{"formula": "tetragonal CuMnAs(001) deposited on cubic GeTe(100)", "xc": "ML-r2SCAN+rVV10", "remark": "this method failed a lab check", "work of separation [J/m²]": 1.93}
{"formula": "PtSnI4", "sg": "C2/m", "xc": "ML-r2SCAN+rVV10", "bulk modulus [GPa]": 16.4}
{"formula": "Ta8Ti16Sn7O", "sg": "P4/m", "case": "(100) surface", "xc": "ML-PBEsol", "surface energy [J/m2]": 2.02}
{"formula": "Lu3Pt on amorphous HfO2 with 2 O/nm² between them", "xc": "ML-r2SCAN", "remark": "a learned potential made the glass; this method failed a lab check", "effective work function [eV]": 3.32}
{"formula": "GaSb0.3125As0.6875–AlP0.3125As0.6875 heterointerface on a (001) GaAs substrate", "xc": "ML-HSE06 + spin-orbit coupling", "remark": "this method failed a lab check", "electron barrier from the first layer into the second [eV]": -0.15}
{"formula": "LaScC2", "sg": "I-4", "xc": "an ML model of the bands' velocities (r2SCAN, with PBEsol's spin-orbit correction)", "plasma energy in r2SCAN [eV]": 1.59}
{"formula": "a-Al0.45Si0.38Sr0.17O0.853N0.501", "xc": "an ML model of a learned potential", "density [g/cm³]": 3.19}
{"formula": "La-ended La2SiO5(010) covered by Sn(100)", "xc": "ML-r2SCAN+rVV10 with HSE06 band edges", "electron barrier [eV]": 2.42}